Rough figures, taken from calculations and perturbed at random.

Estimated migration barrier (along [0 0 1]) for migration of the ruthenium interstitial in N<sub>2</sub>OSi<sub>2</sub> (Cmc2<sub>1</sub>, No. 36, orthorhombic, q = +1, unpaired electrons: 3) (approximate r²SCAN): 0.58 eV.
This section concerns migration of the W<sub>Ni</sub>–V<sub>Ni</sub> pair in NiSi (Pnma, No. 62, orthorhombic), whose migration barrier (along [0 1 0]) in approximate r²SCAN is 2.04 eV.
The predicted migration barrier (in all three dimensions) for migration of the Sc<sub>Zn</sub>–V<sub>Zn</sub> pair in SZn (F-43m, No. 216, zinc-blende, q = -1), using approximate HSE, is 1.56 eV.
When migration of the hafnium interstitial in O<sub>4</sub>SiZr (I4<sub>1</sub>/amd, No. 141, zircon-type, q = +4) is treated with approximate HSE, the migration barrier (along [0 0 1]) is about 1.58 eV.
For migration of the antimony interstitial in TeZn (q = +1), the migration barrier (in all three dimensions) at the approximate r²SCAN level of theory is 0.50 eV.
